formula, space group, method, modulus of elasticity in tension [GPa]
Zn2PtSr, No. 160, ML-r2SCAN, 63